Machine-learning estimates, not calculations

Formula & Functional & Remark & Work per unit area to separate the interface into two free surfaces [J/m²] \\
\hline
P63/mmc Tc(10-11) on P4/mmm TaRu(110) & ML-r2SCAN+rVV10 & - & 5.46 \\
orthorhombic VB(001) deposited on tetragonal Sr$_{3}$Ti$_{2}$O$_{7}$(001) & ML-r2SCAN+rVV10 & this method failed a lab check: work of separation & 1.85 \\